Predictions of a model fitted to DFT for possibly hypothetical materials

* ScGa₃ in contact with GaN(0001̄): ML-r2SCAN with HSE06 band edges (remark: this method failed a lab check) n-type SBH 0.8 eV
* Bi₂La₃Te₃ [P6₃/mcm, no. 193]: ML-r2SCAN+rVV10 formation energy from the elements -1.4 eV atom⁻¹
* ML SnS/NiTe₂: ML-r2SCAN+rVV10 unrelaxed work of adhesion 0.4 J/m2
* YTc4Si [F-43m], (100) surface: ML-DFT-r2SCAN *OH adsorption energy ΔE from r2SCAN -1.6 eV
* amorphous (P₂O₅)₀.₆₆₇(SrO)₀.₃₃₃: ML-DFT-r2SCAN (remark: a learned potential made the glass) dielectric constant κ (static) 6.1
* Pt₂Ga₃ in contact with Si(110), with Ir segregated at the interface: ML-r2SCAN with HSE06 band edges (remark: this method failed a lab check) n-type SBH 0.7 eV
* NiAl(110) deposited on SiO₂(110) (rutile type): ML-r2SCAN+rVV10 (remark: this method failed a lab check) interfacial work of separation 0.9 J/m2
* IrRu₂O₆ [P4̄2₁m, no. 113], (100) surface plane: ML-DFT-r2SCAN surface energy 1.8 J/m2
* Zn₃SrRa₂O₆ [C2, no. 5]: ML-DFT-r2SCAN CBM effective mass 0.3 m0
* Cd₃Pd [I4/mmm, no. 139], (001) surface plane: ML-DFT-r2SCAN surface energy 0.9 J/m2
* PtSn(101̄1) [P6₃/mmc] on a MnTiO₃(0001) [R3̄] substrate: ML-r2SCAN+rVV10 with HSE06 band edges (remark: this method failed a lab check) n-type SBH 1.4 eV
* RbPt4Cd8 [I4/mmm], (100) surface: ML-DFT-r2SCAN *CO adsorption energy ΔE from r2SCAN -1.4 eV
* GdGe₃BiI₁₂F₆ [Cc, no. 9], H in an interstitial position: ML-r2SCAN with HSE06 band edges (remark: further charges may be stable) E(0/1+) - E_VBM 1.5 eV
* crystalline W₃AlN₄/HfSiO₄ interface, with 2 O/nm² at the interface: ML-DFT-r2SCAN (remark: a learned potential made the glass; this method failed a lab check) Φ_m,eff 5.1 eV
* TiZrO₃ [Pbca, no. 61]: ML-r2SCAN+U formation energy from the elements -3.3 eV atom⁻¹
* Si₀.₈Sc₀.₂O₁.₁₆N₀.₅/AlGaAs₂ interface: ML-r2SCAN with hybrid band edges (remark: a learned potential made the glass; this method failed a lab check) ΔE_c (Si₀.₈Sc₀.₂O₁.₁₆N₀.₅ relative to AlGaAs₂) 2.1 eV
* KCl(110) [Fm3̄m]/BaSb₂O₆(101̄2) [P3̄1m] interface: ML-r2SCAN+rVV10 (remark: this method failed a lab check) interfacial work of separation 0.6 J/m2
* GeV₂O₆ [C2/m, no. 12]: ML-r2SCAN+U (remark: without LO-TO splitting) highest phonon wavenumber at q = 0 (without LO–TO splitting) 820 cm-1
* amorphous Ga₀.₇₁Al₀.₂₉O₁.₃₀₆N₀.₁₂₉: ML-DFT-HSE06 (remark: a learned potential made the glass) predicted band gap including tail states 3.8 eV
* monolayer SnS2 on Ni(111): ML-r2SCAN+rVV10 unrelaxed work of adhesion 2.8 J/m2
* junction between Hg₀.₅₆₂₅Zn₀.₄₃₇₅Te and MgSe₀.₁₂₅Te₀.₈₇₅ (substrate: CdTe(001)): ML-HSE06 + spin-orbit coupling (remark: this method failed a lab check) valence band offset of Hg₀.₅₆₂₅Zn₀.₄₃₇₅Te with respect to MgSe₀.₁₂₅Te₀.₈₇₅ 1.0 eV
* ML HfSe₂/TiN(100): ML-r2SCAN+rVV10 with HSE06 band edges (remark: this method failed a lab check) n-type SBH 0.1 eV
* ScAl₃B₄O₁₂ [R32, no. 155]: ML-r2SCAN+rVV10 hole effective mass m_h* 6 m0
* FeNbSc₂Ba₄O₁₂ [R3̄m, no. 166]: ML-r2SCAN+U hole effective mass m_h* 2.6 m0
* junction between AlAs₀.₈₇₅P₀.₁₂₅ and Al₀.₇₅In₀.₂₅As₀.₈₇₅P₀.₁₂₅ (substrate: InP(001)): ML-HSE06 + spin-orbit coupling (remark: this method failed a lab check) valence band offset of AlAs₀.₈₇₅P₀.₁₂₅ with respect to Al₀.₇₅In₀.₂₅As₀.₈₇₅P₀.₁₂₅ -0.1 eV
* PbTiO3/YScO3 on NaTaO3(001): an ML model of a dielectric-dependent hybrid + spin-orbit coupling (remark: this method failed a lab check) conduction band offset of YScO₃ with respect to PbTiO₃ 3.3 eV
* Tl(0001) deposited on orthorhombic perovskite-structured LaScO₃(001): ML-r2SCAN+rVV10 with HSE06 band edges n-type SBH 2.4 eV
* W₃SnMgO₈ [Cm, no. 8], temp. 300 K: ML-r2SCAN+U lattice thermal conductivity κ_pure of isotopically pure material 7 W m-1 K-1
* 2L-TaS₃: ML-r2SCAN+rVV10 (remark: this method failed a lab check) work of adhesion 0.34 J/m2
* amorphous Sr₃₂Ge₂₅Te₄₃: ML-DFT-r2SCAN (remark: a learned potential made the glass) dielectric constant κ (static) 19
* ZrN [P6₃/mmc, no. 194]: ML-DFT-r2SCAN free-carrier plasma frequency 2.5 eV
* Na2FeRhO4 [P2/m]: ML-r2SCAN+U hole effective mass m_h* 2.9 m0